Estimated by a model fitted to DFT

Pm-3m CoAl(110) on Fdd2 Sr3As4(110) by ML-r²SCAN+rVV10 (remark: this method failed a lab check: work of separation) => work of separation (WoS) 1.46 J m⁻²
Al (001) on O-ended PtCoO2 (0001) (delafossite structure) by ML-r²SCAN+rVV10 (remark: this method has passed no lab check, and failed one on pairs that react) => interfacial cleavage energy 4.35 J m⁻²
Mo3Al2C (100)/TiSe (10-10) junction by ML-r²SCAN+rVV10 => work of separation (WoS) 2.77 J m⁻²
Ba2Nb5O9 (001)/TbTe (100) junction by ML-r²SCAN+rVV10 => work of separation (WoS) 1.85 J m⁻²
YNi2 (100)/Ba3SiO5 (001) junction by ML-r²SCAN+rVV10 (remark: this method failed a lab check: work of separation) => work of separation (WoS) 2.02 J m⁻²
Pt2Te3 (0001)/PdGe (011) junction by ML-r²SCAN+rVV10 => work of separation (WoS) 0.82 J m⁻²
Rb3AuO (110)/KH (100) junction by ML-r²SCAN+rVV10 => work of separation (WoS) 0.23 J m⁻²
TiSi (001)/Mg (10-11) junction by ML-r²SCAN+rVV10 => work of separation (WoS) 1.83 J m⁻²